Output of a DFT surrogate for real and hypothetical materials

CoRuP (Pnma) | ML-DFT (r2SCAN) | average linear thermal expansion coefficient at room temperature: 8.9 10⁻⁶/K
junction between lead titanate and LaAl0.25Sc0.75O3 on LaInO3(001) | an ML model of a dielectric-dependent hybrid+SOC (remark: this method failed a lab check) | barrier height for holes going from PbTiO3 to LaAl0.25Sc0.75O3: 1.00 eV
TiNa2F6 (P42/mnm) | ML-hybrid DFT (HSE06) | optical permittivity ε_opt: 1.99
In9Cd3Nb8Hf12(110) surface (Ibca) | ML-DFT (r2SCAN) | electron work function: 4.08 eV
amorphous Ta79Mg21 oxynitride with 50% N | ML-r2SCAN+rVV10 (remark: a learned potential made the glass) | formation energy: -2.15 eV per atom
ZnGe2B4N6 (Cmm2), interstitial H | ML-hybrid DFT (HSE06) (remark: further charges may be stable) | transition level ε(+/0) measured from the VBM: 1.50 eV
SiO2/HfO2 (amorphous, dipole layer: V oxide) | ML-DFT (r2SCAN) (remark: a learned potential made the glass; this method failed a lab check; the HfO2 is largely crystalline) | threshold voltage shift ΔVth: -0.233 V
ZnCuLa2 (Imm2) | ML-DFT (r2SCAN) | estimated Eg: 0.00 eV